Estimates, from a fitted model

ML-estimated formation enthalpy [eV/atom]
TeBr4: -0.39
InCl3 (indium(III) chloride): -1.40
CeGeO4 (cerium(IV) germanate): -2.84
F4 Tl1 Yb1 (P-6, hexagonal): -3.44
PbSe0.97I0.03: -0.50
Dy6 O14 S1 Si1: -3.45
Be1 H6 Li3 Rb1: -0.35
AlSCl7 (trichlorosulfonium tetrachloroaluminate): -0.95
TmGd3: -0.09
Mg1 N2 Ta1: -1.47
Sb2 W1: 0.06
Br3 K1 Zn1: -1.53
Br18 Cl2 Pr3 Rb11: -2.17
Ba3 Ca1 F8: -4.20
Sr9La2Ge: -0.17
Sb3 Ti1: -0.36
Ag2 Ho1 Si2: -0.40
LuSi (lutetium monosilicide): -0.86
CsMnO: -1.39
La3Ni2: -0.29
CsAuCl4: -1.09
Mn5 O16 S3: -1.84
Ca3WN4: -1.18
Au1 Ru1: 0.27